Learned estimates of DFT results for possibly hypothetical materials.

At the ML-r2SCAN level, RhTaP2 (P-42m, No. 111) shows a ħω_p of 3.34 eV. At the ML-r2SCAN+rVV10 with HSE06 band edges level, cubic Ir3Ge7(110) on a tetragonal silver gallium sulfide (101) substrate (remark: this method failed a lab check) shows an electron barrier height of 1.01 eV. According to ML-r2SCAN, Rh2NiY2 (110) (Cmce, No. 64) has a vacuum work function of 3.23 eV. At the ML-r2SCAN level, Au6Cu6Ba (Immm, No. 71) shows a ħω_p of 4.97 eV. At the ML-r2SCAN+rVV10 level, Mg5Ca3F16 (C2/c, No. 15) shows a bulk modulus B of 85 GPa. According to ML-r2SCAN, ordered Nb3In0.5Ga0.5 (F4_132, No. 210) has a G-modulus of 39.4 GPa. At the ML-r2SCAN+rVV10 level, the ruthenium diboride (210) (ruthenium diboride structure)/tin(100) interface (remark: this method failed a lab check) shows an ideal work of separation of 1.88 J m-2. At the ML-r2SCAN, quasi-harmonic to first order level, PrBiO3 (Pnma, No. 62) shows a r²SCAN orientation-averaged coefficient of linear thermal expansion at 300 K of 6.7 ppm/K. According to ML-r2SCAN, the (103) surface of H5ZrN3 (Imm2) has a surface energy γ of 0.38 J m-2. At the ML-r2SCAN on a learned potential's paths level, migration of the gold vacancy in Au3SO4 (P-3m1, No. 164) (ion charge: 1, path: the easiest) shows an Em of 0.46 eV. At the ML-r2SCAN with HSE06's shift level, amorphous Ge35S40Te19Se6 (remark: a learned potential made the glass; this method failed a lab check) shows an estimated Tauc gap of 1.13 eV. According to ML-r2SCAN, amorphous SiO2/HfO2 with an oxide layer of 50% Dy and 50% Yb, at 3.6×10¹⁴ cations/cm² (remark: a learned potential made the glass; this method failed a lab check; the HfO2 is largely crystalline) has a Vth shift of -0.339 V. At the ML-r2SCAN+rVV10 with HSE06 band edges level, cubic FeNi3(100) on a rhombohedral RbYS2(10-14) substrate (remark: this method failed a lab check) shows an electron barrier height of 0.63 eV. According to ML-r2SCAN, a neutral Si vacancy in Bi2SiO5 (C2/c) (Si-rich) has a formation energy of 11.82 eV. At the ML-HSE06 + SOC level, Si/MgS0.9375Te0.0625 on GaAs(110) (remark: this method failed a lab check) shows a CBO (second layer relative to the first layer) of 0.61 eV. According to ML-r2SCAN+rVV10 with HSE06 band edges, a copper-on-tellurium antisite defect (Cu(Te)) in CuSbTeS (Pnma, No. 62) (at the chemical potential limit most favorable to the defect) (remark: further charges may be stable) has a formation energy with the Fermi level at midgap of 1.35 eV.